ML estimates for materials that may not exist

Crystal, Symmetry, Method, Debye characteristic temperature [K]
Lu2V10In3Cu5O40, P-1, ML-r2SCAN, 426
Au4H11ClGe, Pna2_1, ML-r²SCAN+rVV10, 163
Al2Ni15As13, F-43m, ML-r2SCAN, 332
FePd2Bi4, C2, ML-r2SCAN, 157